Machine-learning estimates, not calculations

Within estimated r²SCAN+rVV10, Li(100) deposited on FeS₂(100) (remark: this method failed a lab check: work of separation) is found to have a work of separation of 1.71 J/m².

Within estimated r²SCAN+rVV10, R-3c LaCuO3(01-12) on C2/m Pt3Si(10-1) is found to have a work of separation of 3.32 J/m².

Within estimated r²SCAN+rVV10, ZrIr₃(111) deposited on Rb₂S(111) (remark: this method failed a lab check: work of separation) is found to have a work of separation of 1.1 J/m².

Within estimated r²SCAN+rVV10, cubic CuI(110) deposited on CuInSe₂(101) is found to have a work of separation of 0.22 J/m².

Within estimated r²SCAN+rVV10, monoclinic MoO₂(100) deposited on KBrO₃(112̄0) (remark: this method failed a lab check: work of separation) is found to have a work of separation of 1.93 J/m².

CuGaO₂(011̄2) deposited on CaS(100) was studied in estimated r²SCAN+rVV10, where its work of separation equals 0.68 J/m².

Within estimated r²SCAN+rVV10, monoclinic MoO₂(100) deposited on Al₆Ge₅(101̄1) (remark: this method failed a lab check: work of separation) is found to have a work of separation of 2.24 J/m².

Within estimated r²SCAN+rVV10, Al(100) deposited on Pt₂Si(100) is found to have a work of separation of 3.09 J/m².

R-3m PdCoO2(01-12) on I-42m Cu2CdSnTe4(103) was studied in estimated r²SCAN+rVV10 (remark: this method failed a lab check: work of separation), where its work of separation equals 0.85 J/m².

Within estimated r²SCAN+rVV10, LiNbO₂(0001) deposited on InGaO₃(0001) is found to have a work of separation of 1.24 J/m².

Within estimated r²SCAN+rVV10, TmAu(110) deposited on CaAg(001) is found to have a work of separation of 1.71 J/m².

LuN(100) deposited on Bi₁₂GeO₂₀(100) was studied in estimated r²SCAN+rVV10, where its work of separation equals 1.25 J/m².

IrO₂(100) deposited on SiGe(110) was studied in estimated r²SCAN+rVV10 (remark: this method failed a lab check: work of separation), where its work of separation equals 3.01 J/m².

Within estimated r²SCAN+rVV10, P63/mmc PtSn(10-10) on Fm-3m Li2S(110) (remark: this method failed a lab check: work of separation) is found to have a work of separation of 0.89 J/m².

Within estimated r²SCAN+rVV10, CoSi(100) deposited on CdGeAs₂(101) (remark: this method failed a lab check: work of separation) is found to have a work of separation of 1.44 J/m².

PbSe(110) deposited on RbSmO₂(101̄4) was studied in estimated r²SCAN+rVV10, where its work of separation equals 0.54 J/m².

Within estimated r²SCAN+rVV10, P4mm BaTiO3(100) on P4/nmm PrOI(001) is found to have a work of separation of 0.4 J/m².

Within estimated r²SCAN+rVV10, Im-3m Mo(100) on Pm-3m ScF3(110) (remark: this method failed a lab check: work of separation) is found to have a work of separation of 1 J/m².

NiAl(110) deposited on CrO₂(110) was studied in estimated r²SCAN+rVV10, where its work of separation equals 2.21 J/m².

BaS(100) deposited on NdOCl(001) was studied in estimated r²SCAN+rVV10, where its work of separation equals 0.27 J/m².

Fm-3m PtIn2(111) on Pm-3m FeRh(100) was studied in estimated r²SCAN+rVV10, where its work of separation equals 2.61 J/m².

a Pd(111)/B-ended MgB₂(101̄4) stack was studied in estimated r²SCAN+rVV10 (remark: this method has passed no lab check, and failed one on pairs that react), where its work of separation equals 3.65 J/m².

R-3m As(0001) on Pnma NiSi(011) was studied in estimated r²SCAN+rVV10, where its work of separation equals 1.07 J/m².

Within estimated r²SCAN+rVV10, NiTe₂(0001) deposited on Hf₅Ge₃(0001) is found to have a work of separation of 2.47 J/m².

Within estimated r²SCAN+rVV10, TaIr₃(111) deposited on YPt₂(111) is found to have a work of separation of 4.48 J/m².

Within estimated r²SCAN+rVV10, tetragonal YSi₂(001) deposited on Na(110) is found to have a work of separation of 1.21 J/m².

Within estimated r²SCAN+rVV10, InGaP₂(001) [zincblende (100)] deposited on monoclinic Al₂O₃(100) is found to have a work of separation of 0.54 J/m².

Within estimated r²SCAN+rVV10, ZrSi₂(021) deposited on ThCl₄(100) (remark: this method failed a lab check: work of separation) is found to have a work of separation of 0.32 J/m².

P63/mmc Cd(10-10) on I41md NbP(001) was studied in estimated r²SCAN+rVV10, where its work of separation equals 2.72 J/m².

ZnGa₂O₄(111) deposited on hexagonal CuAlO₂(112̄0) was studied in estimated r²SCAN+rVV10, where its work of separation equals 1.92 J/m².

TbHg(111) deposited on CoGa₃(100) was studied in estimated r²SCAN+rVV10, where its work of separation equals 2.62 J/m².

Within estimated r²SCAN+rVV10, SrHg(110) deposited on GaP(110) (remark: this method failed a lab check: work of separation) is found to have a work of separation of 1.56 J/m².